Surrogate-model predictions

crystal, method, remark, work of separation [J/m²]
Ru (0001) [P6_3/mmc] grown on YNi2 (110) [Fd-3m], ML-r2SCAN+rVV10, -, 4.2
MgPd (111) [Pm-3m] grown on V3B4 (110) [Immm], ML-r2SCAN+rVV10, -, 3.1
C2/c Bi2Ti4O11(20-1) on P63/mmc GaSe(0001), ML-r2SCAN+rVV10, -, 0.2
Sn (101) [I4_1/amd] grown on CuAlO2 (01-12) [R-3m], ML-r2SCAN+rVV10, this method failed a lab check: work of separation, 0.6
Pm-3m LaPd3(100) on Cmcm TiSi2(010), ML-r2SCAN+rVV10, -, 3.7
Cr3Si (100) [Pm-3n] grown on RuO2 (101) [P4_2/mnm], ML-r2SCAN+rVV10, -, 3.9
HfSi2 (010) [Cmcm] grown on Nb6C5 (021) [C2/m], ML-r2SCAN+rVV10, -, 3.2
TaN (10-10) [P-62m] grown on HgIn (01-12) [R-3m], ML-r2SCAN+rVV10, -, 2.3
Cu(001) on YF3(001) (β-YF3 structure), ML-r2SCAN+rVV10, this method failed a lab check: a work of adhesion's change between two substrates, 0.7
TaN (10-11) [P-6m2] grown on Ti2GaN (10-10) [P6_3/mmc], ML-r2SCAN+rVV10, -, 2.3
HfIr3 (100) [Pm-3m] grown on YSi2 (10-10) [P6/mmm], ML-r2SCAN+rVV10, -, 6.7
Os (10-11) [P6_3/mmc] grown on Hf5Te4 (100) [I4/m], ML-r2SCAN+rVV10, -, 2.8
film of Tl (0001) on Li3PO4 (010) (lithiophosphate type), ML-r2SCAN+rVV10, this method failed a lab check: a work of adhesion's change between two substrates, 0.4
BaAg2 (011) [Imma] grown on SrAgP (10-10) [P6_3/mmc], ML-r2SCAN+rVV10, this method failed a lab check: work of separation, 0.9
TiAlN2 (110) [P4/mmm] [rock salt (100)] grown on BaMgF4 (010) [Cmc2_1], ML-r2SCAN+rVV10, this method failed a lab check: work of separation, 0.6
C2/c Cu6Sn5(100) on R-3m LaSb5O12(10-14), ML-r2SCAN+rVV10, this method failed a lab check: work of separation, 1.6